A fitted model's guesses for known or invented materials (not first-principles results)

Calculations on MnPd2Cu5 [P4/mmm, No. 123] with ML-r²SCAN yield a ħω_p of 5.5 eV.

Calculations on FeNi6Pt [P4/mmm, No. 123] with ML-r²SCAN yield a ħω_p of 6.0 eV.

Calculations on ZrGa2 [Cmmm, No. 65] with ML-r²SCAN yield an intraband plasma energy at the r2SCAN level of 4.2 eV.

With ML-r²SCAN, we obtain for BaNiIrGe2 [I-4m2] a ħω_p of 3.7 eV.

With ML-r²SCAN, we obtain for Mn2CrPt9 [I41/a, No. 88] a ħω_p of 3.5 eV.

With ML-r²SCAN, we obtain for Y10Sn3As3 [P-62m] a ħω_p of 1.9 eV.

Calculations on TiNi14Sn [P4/mmm, No. 123] with ML-r²SCAN yield a ħω_p of 3.2 eV.

Calculations on zirconium monosulfide (ZrS) [P63/mmc, No. 194] with ML-r²SCAN yield an intraband plasma energy at the r2SCAN level of 3.5 eV.

With ML-r²SCAN+rVV10, we obtain for Sr3Ac2O [Cmcm, No. 63] a ħω_p of 1.9 eV.

With ML-r²SCAN, we obtain for Sc6BrTe3S2 [C2/m] a ħω_p of 2.3 eV.

With ML-r²SCAN, we obtain for Zr4CoAg [P4/mcc, No. 124] a ħω_p of 2.4 eV.

Calculations on Sc3TaPt4 [P4/mmm, No. 123] with ML-r²SCAN yield a ħω_p of 5.8 eV.

Calculations on Ca6Ga2Si3Ge8 [P4/nbm] with ML-r²SCAN yield a ħω_p of 2.9 eV.

Calculations on Hf19Os25Ga11 [Fmm2, No. 42] with ML-r²SCAN yield a ħω_p of 2.1 eV.

With ML-r²SCAN, we obtain for TaY2Ge [Cmcm, No. 63] a ħω_p of 2.4 eV.

Calculations on Pd3GeAs [Pmc21] with ML-r²SCAN yield a ħω_p of 3.9 eV.

With ML-r²SCAN, we obtain for RhPtZnGa [P1] a ħω_p of 5.1 eV.

With ML-r²SCAN, we obtain for AcMg2Cu [Cmcm, No. 63] a ħω_p of 3.4 eV.

Calculations on Ta5RuRh4 [P4/mmm] with ML-r²SCAN yield a ħω_p of 6.3 eV.

Calculations on MgRhLi2 [I-4m2, No. 119] with ML-r²SCAN yield a ħω_p of 5.5 eV.

Calculations on Mn6Ga3Cu5 [P4/mmm, No. 123] with ML-r²SCAN yield a ħω_p of 3.9 eV.

With ML-r²SCAN, we obtain for InGa6Al2 [P-6m2, No. 187] a ħω_p of 8.8 eV.

Calculations on La6Zn23Si [Fm-3m] with ML-r²SCAN yield a ħω_p of 2.6 eV.

Calculations on Cr2FeCu3P6 [Amm2, No. 38] with ML-r²SCAN yield a ħω_p of 2.1 eV.